Zr2Ga3LaY3 [P-62m] / ML-r²SCAN / ρ0λ along the best axis: 21.2 ×10⁻¹⁶ Ω m²
Ta3Se4 [P63/m] / ML-r²SCAN+rVV10 / ρ0λ along the best axis: 17.1 ×10⁻¹⁶ Ω m²